Estimated by a model fitted to DFT

Within ML-estimated HSE06, C on Hf's site next to Ta on Hf's site in monoclinic HfO2 is found to have a binding energy (positive if they attract) (Fermi level at the conduction band's bottom) of 0.51 eV. A nearest-neighbor pair of an extra, interstitial beryllium atom and substitutional germanium on the carbon sublattice in 4H-SiC was studied in surrogate HSE06, where its complex binding energy for total charge +2 equals 0.47 eV.